Source of all values: a machine-learned model estimating the named method's output, not calculations or measurements. Some random noise has been added.

Turning to the interface between tantalum(110) and yttrium orthoaluminate (100) (orthorhombic perovskite structure) containing boron at an areal density of 3.9 nm^-2 (remark: this method failed a lab check: a work of adhesion's change between two substrates), the ML-estimated r2SCAN+rVV10 work of separation after relaxation amounts to 1.9 J m-2.
System: Y on Ge's site next to interstitial Nb in zinc-blende SiGe (F-43m, an ordered alloy); functional: ML-estimated hybrid DFT (HSE06); pairing energy (positive = bound) for neutral defects: 1.9 eV.
Method: ML-estimated DFT (r2SCAN); property: segregation energy (negative when the best interface site is more stable than a site inside the semiconductor); structure: magnesium on the Ge sublattice at the boundary between germanium(100) and a film of rhenium (hcp) (remark: an idealized interface); value: -1.8 eV.
With ML-estimated hybrid DFT (HSE06), the binding energy (separated minus paired, all defects neutral) for nitrogen substituting for Se directly beside an adsorbed zirconium atom in single-layer tungsten diselenide is 2.3 eV.
Modelling iridium(001) in contact with alumina(100) (β-gallia structure) across an interface containing nitrogen at a coverage of 0.44 ML (remark: this method failed a lab check: a work of adhesion's change between two substrates) with ML-estimated r2SCAN+rVV10, one finds that the relaxed interfacial work of separation is about 1.0 J m-2.
Modelling scandium at an interstitial site complexed with strontium on a lattice site in Si with ML-estimated hybrid DFT (HSE06), one finds that the binding energy Eb for neutral defects (> 0 is attractive) is 2.77 eV.
The table lists the ML-estimated DFT (r2SCAN) interfacial segregation energy for an interstitial chromium atom placed at the MoAl₅-on-silicon(111) interface (remark: an idealized interface) as about -1.8 eV.
The entry for Li on Ge's site next to Sb on Ge's site in diamond-cubic Ge (Fd-3m) records the ML-estimated hybrid DFT (HSE06) E_bind (neutral defects, energy cost of separating the pair) as 1.5 eV.
The short answer is that the ML-estimated DFT (r2SCAN) relaxed film-substrate work of separation for the platinum(111)/calcium fluoride (111) (fluorite structure) boundary decorated with hydrogen at an areal density of 11.2 nm^-2 (remark: not checked against measurements) is 0.2 J m-2.
For reference, the ML-estimated hybrid DFT (HSE06) incremental binding energy (separate cluster and interstitial minus the combined complex, all neutral) for the complex formed when the Mn_i defect joins a vacancy whose nearest neighbours include one S in diamond-cubic germanium (Fd-3m, no. 227) is 3.7 eV.
At the ML-estimated hybrid DFT (HSE06) level, the total binding energy (energy released on assembling the neutral cluster from isolated neutral defects) for the dopant-decorated vacancy TeMg3V in diamond cubic Si (Fd-3m, No. 227) is 7.3 eV.
For Ba on Ga's site next to interstitial F in wurtzite GaN (P63mc), ML-estimated hybrid DFT (HSE06) gives the binding energy (neutral pair from neutral constituents, energy cost of separating the pair) as 1.27 eV.
